Machine-learning estimates, not calculations

P6_3/mcm Ti5Si3(0001)/Fm-3m PbSe(111) stack; ML-estimated r2SCAN+rVV10 (remark: this method failed a lab check: work of separation); ideal work of separation (W_sep): 2.32 J/m2
Fm-3m Ir(111)/Pm-3m SrTl(110) stack; ML-estimated r2SCAN+rVV10; ideal work of separation (W_sep): 2.95 J/m2
Fd-3m ZrMo2(110)/Pm-3m Cu3Au(110) stack; ML-estimated r2SCAN+rVV10; ideal work of separation (W_sep): 4.03 J/m2
Pm-3m HoHg(111)/Pm-3m LaB6(111) stack; ML-estimated r2SCAN+rVV10; ideal work of separation (W_sep): 2.06 J/m2
Pbam Y4C5(010)/P4/nmm CuMnAs(001) stack; ML-estimated r2SCAN+rVV10; ideal work of separation (W_sep): 2.58 J/m2
C2/m Pt3Si(10-1)/F-43m AlP(100) stack; ML-estimated r2SCAN+rVV10 (remark: this method failed a lab check: work of separation); ideal work of separation (W_sep): 2.23 J/m2
Pm-3m HoRh(110)/Pmmn Cu3Sn(100) stack; ML-estimated r2SCAN+rVV10; ideal work of separation (W_sep): 2.62 J/m2
Pa-3 CuS2(110) on Cmcm DyCl3(010); ML-estimated r2SCAN+rVV10 (remark: this method failed a lab check: work of separation); ideal work of separation (W_sep): 0.15 J/m2